Properties predicted by machine learning for possibly hypothetical materials (not first-principles results):

1. antimonene monolayer supported on Zn(0001): ML-r²SCAN+rVV10 unrelaxed work of separation W_sep 0.5 J m⁻²
2. antimonene monolayer supported on Ru(11-20): ML-r²SCAN+rVV10 unrelaxed work of separation W_sep 4.7 J m⁻²
3. monolayer GaS on ZrSiS: ML-r²SCAN+rVV10 unrelaxed work of separation W_sep 0.3 J m⁻²
4. MoSSe monolayer (S side down) supported on Ru(11-20): ML-r²SCAN+rVV10 unrelaxed work of separation W_sep 2.3 J m⁻²
5. antimonene monolayer supported on IrO2(110): ML-r²SCAN+rVV10 unrelaxed work of separation W_sep 2.4 J m⁻²
6. BiOI monolayer supported on Cu3Au(111): ML-r²SCAN+rVV10 unrelaxed work of separation W_sep 0.5 J m⁻²
7. monolayer SnSe2 on Al(111): ML-r²SCAN+rVV10 unrelaxed work of separation W_sep 4.9 J m⁻²
8. monolayer GaTe on Ti(11-20): ML-r²SCAN+rVV10 unrelaxed work of separation W_sep 4.6 J m⁻²
9. monolayer SnS2 on Mg(0001): ML-r²SCAN+rVV10 unrelaxed work of separation W_sep 7.9 J m⁻²
10. GaTe monolayer supported on Y(0001): ML-r²SCAN+rVV10 unrelaxed work of separation W_sep 3.0 J m⁻²
11. GeS monolayer supported on As(0001): ML-r²SCAN+rVV10 unrelaxed work of separation W_sep 0.3 J m⁻²
12. BiOBr monolayer supported on Ti(11-20): ML-r²SCAN+rVV10 unrelaxed work of separation W_sep 1.8 J m⁻²
13. α-In2Se3 monolayer (octahedral In down) supported on NiSi2(110): ML-r²SCAN+rVV10 unrelaxed work of separation W_sep 0.7 J m⁻²
14. monolayer Sb2Te3 on Hf(10-10): ML-r²SCAN+rVV10 unrelaxed work of separation W_sep 4.4 J m⁻²
15. phosphorene monolayer supported on Sb(0001): ML-r²SCAN+rVV10 unrelaxed work of separation W_sep 0.3 J m⁻²
16. h-BN monolayer supported on Co(10-10): ML-r²SCAN+rVV10 unrelaxed work of separation W_sep 0.5 J m⁻²